Estimates, from a fitted model

Nominal ML-estimated refraction index of Sr₃Ti₀.₈Si₁.₂O₇: 1.88
Nominal ML-estimated band gap of EuZr₀.₆Hf₀.₄Se₃: 1.0 electronvolts
Nominal ML-estimated band gap of Cu2 Eu1 Ge1 O4: 3.2 electronvolts
Nominal ML-estimated thermal conductivity of As1 Ni3 P1 Zr1: 12.3 W/(m K)
Nominal ML-estimated formation energy of C3 Sn2 (Pnnm): 0.70 eV/atom
Nominal ML-estimated Poisson's ratio of Ga4 O11 V2: 0.24
Nominal ML-estimated bulk modulus of Au6 Ca3 S14 Si1: 35.6 GPa
Nominal ML-estimated band gap of Cu3I2Te2 [C2/c]: 1.0 electronvolts
Nominal ML-estimated ionization energy of Cl3 Cu1: 7.74 eV
Nominal ML-estimated static dielectric constant of Ba1 Gd1 In1 O4: 21
Nominal ML-estimated band gap of Ca₁.₅Sr₀.₅NiOsO₆: 1.0 electronvolts
Nominal ML-estimated thermal conductivity of Ti₂GaC₀.₉₅O₀.₀₅ (space group P6₃/mmc): 34.1 W/(m K)
Nominal ML-estimated Debye temperature of Ir1 La1 Si2 Sn4: 270 K
Nominal ML-estimated band gap of InSb₀.₁₈P₀.₈₂ [F4̄3m]: 0.80 electronvolts
Nominal ML-estimated specific electrical resistance of S1 V1 Zr2: 441 μΩ cm
Nominal ML-estimated melting point of Na8 O6 Pb1: 1098 kelvin